## CuSbTeS (space group Cc)
ML-r2SCAN results
size of hydrostatic d: 14.76 pC/N

## MgMnBeAg$_{2}$GeSe$_{6}$ (space group P2$_{1}$, #4)
ML-r2SCAN results
size of hydrostatic d: 0.47 pC/N

## Li$_{2}$BeSiTe$_{4}$ (space group I$\bar{4}$, #82)
ML-r2SCAN+rVV10 and r2SCAN results
size of hydrostatic d: 0.03 pC/N

## Lu3GaO6 (space group Cmc21)
ML-r2SCAN results
size of hydrostatic d: 0.59 pC/N

## ZnCd$_{4}$O$_{5}$ (space group I$\bar{4}$, #82)
ML-r2SCAN results
size of hydrostatic d: 0.00 pC/N

## Li$_{2}$BeSiS$_{4}$ (space group I$\bar{4}$, #82)
ML-r2SCAN+rVV10 and r2SCAN results
size of hydrostatic d: 0.04 pC/N

## Ag$_{2}$GeSiS$_{4}$ (space group I$\bar{4}$, #82)
ML-r2SCAN results
size of hydrostatic d: 0.08 pC/N

## CaTiO$_{3}$ (space group R3m, #160)
ML-r2SCAN results
size of hydrostatic d: 23.63 pC/N

## Mg$_{3}$In$_{2}$S$_{6}$ (space group R3, #146)
ML-r2SCAN+rVV10 and r2SCAN results
size of hydrostatic d: 1.27 pC/N

## Ac$_{4}$Te$_{3}$Se$_{3}$ (space group R3m, #160)
ML-r2SCAN+rVV10 and r2SCAN results
size of hydrostatic d: 0.59 pC/N

## SnNaPO$_{3}$ (space group Cc, #9)
ML-r2SCAN+rVV10 and r2SCAN results
size of hydrostatic d: 14.35 pC/N

## Zr$_{11}$VO$_{24}$ (space group Pmm2, #25)
ML-r2SCAN+U and HSE06 results
size of hydrostatic d: 0.38 pC/N

## AgGaW$_{2}$O$_{8}$ (space group P1, #1)
ML-r2SCAN results
size of hydrostatic d: 2.10 pC/N

## Lu$_{3}$La$_{13}$O$_{24}$ (space group C2, #5)
ML-r2SCAN results
size of hydrostatic d: 0.22 pC/N

## Na$_{4}$Ga$_{3}$Si$_{3}$O$_{12}$Br sodalite
ML-r2SCAN results
size of hydrostatic d: 0.00 pC/N

## Ag$_{2}$CdSiTe$_{4}$ (space group I$\bar{4}$, #82)
ML-r2SCAN+rVV10 and r2SCAN results
size of hydrostatic d: 0.00 pC/N

## Y$_{3}$WO$_{7}$ (space group C222$_{1}$, #20)
ML-r2SCAN and HSE06 results
size of hydrostatic d: 0.00 pC/N

## KMgAl$_{3}$Te$_{5}$Se (space group C222$_{1}$, #20)
ML-r2SCAN and HSE06 results
size of hydrostatic d: 0.26 pC/N

## MgCd$_{4}$O$_{5}$ (space group P3m1, #156)
ML-r2SCAN results
size of hydrostatic d: 1.73 pC/N

## Nd$_{2}$CuGeO$_{6}$ (space group Pmm2, #25)
ML-r2SCAN+U and HSE06 results
size of hydrostatic d: 4.08 pC/N

## TlIn$_{8}$Ga$_{7}$Cu$_{14}$Te$_{30}$ (space group I$\bar{4}$, #82)
ML-r2SCAN+rVV10 and r2SCAN results
size of hydrostatic d: 0.00 pC/N

## Na$_{3}$TiS$_{3}$ (space group P2$_{1}$3, #198)
ML-r2SCAN results
size of hydrostatic d: 0.23 pC/N

## InAl$_{3}$P$_{4}$ (space group P$\bar{4}$3m, #215)
ML-r2SCAN results
size of hydrostatic d: 0.00 pC/N

## AgGaGeTe$_{4}$ (space group I$\bar{4}$, #82)
ML-r2SCAN+rVV10 and r2SCAN results
size of hydrostatic d: 0.00 pC/N